Machine-learning estimates, not calculations

Compound & Functional & Remark & Ideal work of separation (W$_{sep}$) [J/m2] \\
\hline
film of MAX-phase Ti$_{2}$GaN(0001) on hexagonal technetium(10$\bar{1}$1) & ML-r²SCAN+rVV10 & - & 5.88 \\
film of AuCu3-type TmIn$_{3}$(110) on rhombohedral KErTe$_{2}$(10$\bar{1}$4) & ML-r²SCAN+rVV10 & this method failed a lab check: work of separation & 0.91 \\
film of rhombohedral RbTbS$_{2}$(10$\bar{1}$4) on rhombohedral potassium lutetium sulfide (10$\bar{1}$4) & ML-r²SCAN+rVV10 & - & 1.06 \\
film of marcasite-type nickel diantimonide (010) on orthorhombic molybdenum trioxide (100) & ML-r²SCAN+rVV10 & this method failed a lab check: work of separation & 0.32 \\
film of hexagonal sodium arsenide (0001) on palmierite-type barium orthovanadate (0001) & ML-r²SCAN+rVV10 & - & 0.83 \\
film of CrB-type tantalum monoboride (111) on rhombohedral barium hexafluorostannate (10$\bar{1}$0) & ML-r²SCAN+rVV10 & this method failed a lab check: work of separation & 1.48 \\
film of cubic strontium chloride (110) on trigonal germanium dioxide (10$\bar{1}$1) & ML-r²SCAN+rVV10 & - & 1.02 \\
film of monoclinic PbTi$_{3}$O$_{7}$(001) on hexagonal InGaO$_{3}$(0001) & ML-r²SCAN+rVV10 & - & 1.09 \\